Compound	Space group	Method	Formation energy per atom including spin-orbit coupling [eV/atom]
monoclinic PdBr2Pt4	C2/m, #12	ML-DFT-r2SCAN	0.00
tetragonal S2CoSnC	P4/mmm, #123	ML-DFT-r2SCAN	-0.06
orthorhombic Zr6Co5Rh	Cmmm, #65	ML-DFT-r2SCAN	-0.39
CaHf5Ru4	P4/mmm	ML-DFT-r2SCAN	-0.65
Zr4Au3Zn	Immm	ML-DFT-r2SCAN	-0.49
monoclinic Ga2Pt2Ge	C2/c, #15	ML-DFT-r2SCAN	-0.46
orthorhombic ZrNAt	Pmmn, #59	ML-r2SCAN+rVV10	-1.48
RbKCuAs	Amm2	ML-r2SCAN+rVV10	-0.42